At the ML-r²SCAN level, orthorhombic Ta4Mn8Zn6Pt3 (Pmmm) shows a shear modulus G of 69 GPa.